Neural-network predictions for materials that may not exist (not simulated directly)

* Mg10Zr3Ru2Rh2 in Pca21: ML-r2SCAN LSPR quality factor −ε′/ε″ (λ = 633 nm) 0.15
* Au4FCl3 in Cmm2: ML-r2SCAN+rVV10 electron mass parallel to the c-axis 0.83 m_e
* VAg12RhAu2Br2 in P42/mnm: ML-r2SCAN imaginary part of the dielectric constant due to interband transitions at 2 eV 15.6
* Ca2Ti3O8 in P-1, 300 K: ML-r2SCAN+U heat-capacity-weighted anharmonic linewidth-to-frequency ratio in percent 4.32
* ZnCrCuO4 in Fd-3m: ML-r2SCAN+U Debye temperature from the mean phonon frequency 683 K
* BaCu3S3 in P4/mmm: ML-r2SCAN+rVV10 reflectivity (550 nm) 18.2 %
* Cr3MnAs4 in P2/m: ML-r2SCAN imaginary part of the dielectric constant due to interband transitions at 1 eV 18.8
* Sn3CrO6 in Cmc21: ML-r2SCAN+U elastic modulus 91 GPa
* ScPd2Zn in I4/mmm: ML-r2SCAN stiffness matrix element C33 186 GPa
* ZrCdSb2 in Amm2: ML-r2SCAN ρλ product along the best axis 14.1 ×10⁻¹⁶ Ω m²
* Ba5Hf5Sn in P-6m2: ML-r2SCAN width of the hyperbolic region 0.000 eV
* TlFe2Ag4Ge2S9 in C2: ML-r2SCAN and PBEsol+U largest shear component of the piezoelectric strain tensor 14.6 pC/N
* Ca2Cu3ZnGe4 in P-4m2: ML-r2SCAN density of states at the Fermi level 0.319 per eV per atom
* CaAu(BF4)F6 in P3: ML-r2SCAN+rVV10 mass per unit volume 4.05 g/cc
* sodium stannate in C2/c: ML-r2SCAN phonon contribution to the Helmholtz free energy (T = 100 K) 58.2 meV per atom
* KSrIrH6 in F-43m: ML-r2SCAN with spin–orbit coupling spin splitting ΔE_VB 13.05 meV